ML estimates for known or invented materials (not calculations).

compound	symmetry	system	method	remark	result
Cs₂ThCl₆	Fm3̄m, no. 225	-	ML-r²SCAN+rVV10	without LO-TO splitting	maximum zone-center phonon frequency (no LO-TO splitting) 295 1/cm
SrSc₂Sn₂	P3̄m1, no. 164	-	ML-r2SCAN meta-GGA	-	plasma energy ħω_p 1.11 eV
RuFe₃(001)	Pmmn, no. 59	-	ML-r2SCAN meta-GGA	-	DFT-r2SCAN adsorption energy of atomic oxygen -0.98 eV
Mn7InN2	P4/mmm	(203) surface	ML-r2SCAN meta-GGA	-	E_surf 1.34 J/m2
interface between In₀.₇Hf₀.₃O₁.₂N₀.₃ and GaN	-	-	ML-r²SCAN with hybrid band edges	a learned potential made the glass; this method failed a lab check	conduction band offset (barrier for electrons) -0.94 eV
SrBi₆O₄(VO₄)₄	P1̄, no. 2	-	ML-HSE06 hybrid DFT	-	ε_inf 4.69
SrCd₂As₂	P3̄m1, no. 164	interstitial As (Asᵢ) diffusion, ion charge: 2, path: the easiest	ML-r²SCAN on a learned potential's paths	-	migration barrier 0.65 eV
Pd₃Te₄(100)	C2/m, no. 12	-	ML-DFT (PBEsol)	-	WF 4.89 eV
ZrIr3 on Cd2SeTe(110)	-	-	ML-r²SCAN with HSE06 band edges	this method failed a lab check	n-type SBH -0.21 eV
La5Ru2	C2/c	(11-1) surface	ML-r2SCAN meta-GGA	-	WF 2.61 eV
cubic RbCl(110) grown on cubic ZnTe(110)	-	-	ML-r²SCAN+rVV10 with HSE06 band edges	-	ΔE_v (RbCl relative to ZnTe) -3.31 eV
TiC/BAs(110) stack	-	-	ML-r2SCAN meta-GGA	-	areal energy density of the interface 0.80 J/m2